| Formula | Symmetry | Theory | Effective mass of electrons [m0] |
|---|---|---|---|
| monoclinic Na2CeLaSe4 | C2/m, #12 | ML-r2SCAN+rVV10 | 5 |
| monoclinic Sr8AlV3O16 | C2/m, #12 | ML-r2SCAN+U | 2.3 |